{"compound": "KPaV2O8", "space_group": "P-3m1, #164", "method": "ML-DFT-r2SCAN", "valence-band hole effective mass [m_e]": 2.96}